CoSbTe (010) surface (space group Pbca)
functional: an ML model of the study of adsorption in HSE06 (starting from r²SCAN+rVV10's structures)
hydrogen adsorption energy calculated with the HSE06 hybrid functional: -0.2 eV

Mg2V2SiTe2Se2 (space group Pmmm), (010) surface
functional: ML-DFT-r2SCAN
E$_{ads}$(O) from r2SCAN: -0.3 eV

BiSn$_{3}$Te$_{2}$ (0001) surface (space group P$\bar{3}$m1)
functional: ML-RPBE
RPBE adsorption energy of O: 1.1 eV

Pd2PtAl6 (space group P4/mmm), (102) surface
functional: ML-RPBE
RPBE adsorption energy of O: -1.5 eV

L21 Ni$_{2}$NbSn (110) surface
functional: an ML model of the study of adsorption in HSE06+D4 (starting from r²SCAN's structures)
S* adsorption energy ΔE$_{ads}$ (hybrid DFT, HSE06+D4): -2.9 eV

MnRh (110) surface (space group Pm$\bar{3}$m)
functional: ML-RPBE
OH adsorption energy using the revised PBE functional of Hammer, Hansen and Nørskov: -0.3 eV

TbHfPt2 (space group R-3m), (10-14) surface
functional: ML-RPBE
RPBE adsorption energy of N: -1.1 eV

GdBi3O6 (space group Amm2), (010) surface
functional: an ML model of the study of adsorption in HSE06 (starting from r²SCAN's structures)
OH adsorption energy (HSE06): 1.6 eV